Machine-learning estimates, not calculations

| Compound | Space group | Case | Functional | Remark | Result |
|---|---|---|---|---|---|
| monoclinic HfO2 | - | C occupying one Hf site directly beside interstitial Cu | ML-HSE06 | shallow levels aren't counted | thermodynamic +2/+1 level above the valence band 2.44 eV |
| 4H-SiC | P63mc | B on C's site next to interstitial Fe | ML-predicted HSE06 | shallow levels aren't counted | 0/-1 charge-state transition energy above the VBM 2.88 eV |
| beta-Ga2O3 | C2/m | C on O's site next to interstitial vanadium (V, which isn't a vacancy) | ML-HSE06 hybrid DFT | shallow levels aren't counted | (+7/+6) level relative to the valence band maximum 1.29 eV |
| α-Al2O3 | - | Be on Al's site next to interstitial Li | estimated HSE06 | shallow levels aren't counted | location of ε(+2/+1) above the valence band edge 0.45 eV |
| ZrO2 | P21/c | migration of interstitial Cr, monoclinic, charge +6 | ML-predicted HSE06 | - | migration energy 2.12 eV |
| silicon | - | Si vacancy paired with interstitial Cu | ML-HSE06 | - | binding energy of the neutral pair 2.01 eV |